A fitted model's guesses for real and hypothetical materials:

[ML-r2SCAN meta-GGA] Ga15CdAs15S(110) (Cm): surface energy γ = 0.6 J m⁻²
[ML-HSE06 hybrid DFT] Ga10Si2Ge3O25 (Pnma): estimated band gap = 4.6 eV
[ML-r2SCAN meta-GGA] Ti3Si(111) (Pm-3m): electron work function = 4.3 eV
[ML-r²SCAN+rVV10 with HSE06 band edges] NaCl(110)/rhombohedral GeTe(11-20) heterointerface: VBO (NaCl relative to GeTe) = -3.4 eV
[ML-r²SCAN+rVV10] W(110) deposited on HfC(110) (remark: this method failed a lab check): separation work = 5.2 J m⁻²
[ML-r2SCAN meta-GGA] Ca2Hg3BI2BrN2 (P-1), at 300 K: isotopically pure lattice thermal conductivity = 0.8 W/(m·K)
[ML-r2SCAN meta-GGA] CoGaZnMn2Ti3 (Cm): bulk resistivity at room temperature = 67 μΩ cm
[ML-r2SCAN meta-GGA] SnCu2GeC2 (Fm-3m): estimated band gap = 0.0 eV
[ML-r²SCAN+rVV10 with HSE06 band edges] Sb2S3(100)/SrIn2P2(0001) heterointerface: VBO (Sb2S3 relative to SrIn2P2) = -1.1 eV
[ML-r²SCAN+rVV10] film of δ-NbN(100) on Ti5Al2C3(0001) (remark: this method failed a lab check): ideal work of separation (W_sep) = 3.6 J m⁻²
[ML-r²SCAN+rVV10 with HSE06 band edges] R-3m RbLuS2(10-14) on Fm-3m CaTe(100): VBO (RbLuS2 relative to CaTe) = -1.1 eV
[ML-r2SCAN meta-GGA] Ti3InB (Pm-3m), (111) surface: electron work function = 4.6 eV